compound & symmetry & system & theory & remark & result \\
\hline
non-crystalline 64.6ZrO₂·31.2SiO₂·4.2Al₂O₃ & - & - & ML-r2SCAN with HSE06's shift & a learned potential made the glass; this method failed a lab check & predicted Tauc gap 5.38 eV \\
Zr₃Zn₂ & P4/mmm, #123 & - & ML-PBEsol + SOC & - & phonon-limited resistivity at 300 K 56 μΩ cm \\
AlAs(110) with a Nb₂B₃(010) overlayer, lattice match 2 & - & - & ML-r2SCAN+rVV10 & this method failed a lab check & work of separation 2.61 J/m² \\
amorphous Ti0.8Al0.2O1.9 on GaN & - & - & ML-r2SCAN with hybrid band edges & a learned potential made the glass; this method failed a lab check & electron barrier 0.81 eV \\
AgBr(110)/hexagonal GaN(112̄0) & - & - & ML-r2SCAN+rVV10 with HSE06 band edges & - & valence offset (film less substrate) 0.30 eV \\
HfPd₁₂Ge₃ & P4/mmm, #123 & - & ML-r2SCAN & - & shear modulus 64 GPa \\
C₄S₃N₄(010) & Pmmn, #59 & from the bulk band edges & ML-r2SCAN & - & ionization energy 6.56 eV \\
RaSrMg₁₀Sn₆N₁₆ & R3̄, #148 & vacancy on the N sublattice & ML-HSE06 & further charges may be stable & transition level above valence band (+1/0) 2.44 eV \\